Values estimated by a neural network for possibly hypothetical materials (not simulated directly)

| formula | symmetry | functional | smallest eigenvalue of the unscreened plasma frequency tensor [eV] |
|---|---|---|---|
| Ti2TaPt | Ama2 | ML-r2SCAN | 2.99 |
| Pd3In2 | R32 | ML-r2SCAN | 4.75 |